At the ML-r2SCAN with HSE06's shift level, melt-quenched amorphous tin-germanium-selenium (13 at.% Sn, 24 at.% Ge and 63 at.% Se) (remark: a learned potential made the glass; this method failed a lab check) shows a predicted E_Tauc of 1.27 eV.

According to ML-r2SCAN with HSE06's shift, melt-quenched amorphous tin-antimony-selenium (8 at.% Sn, 33 at.% Sb and 59 at.% Se) (remark: a learned potential made the glass; this method failed a lab check) has a predicted E_Tauc of 1.25 eV.